Values estimated by a neural network for materials that may not exist (not simulated directly):

When NbZnIn (space group R-3m) is calculated with ML-r2SCAN, the maximum Drude plasma frequency is 2.74 eV.
We ran ML-r2SCAN+rVV10 on BaZrAs2 (space group R-3m) and found that its maximum Drude plasma frequency is 1.95 eV.
We ran ML-r2SCAN on Ba2Ti5Ge2 (space group I422) and found that its maximum Drude plasma frequency is 1.79 eV.
We ran ML-r2SCAN on Ni2YZn3 (space group P6/mmm) and found that its maximum Drude plasma frequency is 6.30 eV.
We ran ML-r2SCAN on As4Ni4Y3 (space group Immm) and found that its maximum Drude plasma frequency is 3.23 eV.
We ran ML-r2SCAN on CaPt2Zn5 (space group Immm) and found that its maximum Drude plasma frequency is 6.02 eV.
When YSn2 (space group P6/mmm) is calculated with ML-r2SCAN, the maximum Drude plasma frequency is 6.54 eV.
When Pd9Ta4 (space group R3m) is calculated with ML-r2SCAN, the maximum Drude plasma frequency is 2.86 eV.
When CFe2Sn (space group P2_1/c) is calculated with ML-r2SCAN, the maximum Drude plasma frequency is 2.41 eV.
When Co2InLa5 (space group Imm2) is calculated with ML-r2SCAN, the maximum Drude plasma frequency is 2.18 eV.
We ran ML-r2SCAN on CuInMg6 (space group I4/mmm) and found that its maximum Drude plasma frequency is 7.35 eV.
When Y18Cd2Sn4Bi6Te5O9 (space group P4/mmm) is calculated with ML-r2SCAN+rVV10, the maximum Drude plasma frequency is 3.19 eV.